Neural-network predictions for real and hypothetical materials (not simulated directly):

Zn₄Te₃S (P-43m), V_S[0], in the sulfur-rich limit by ML-r2SCAN => E_f 3.80 eV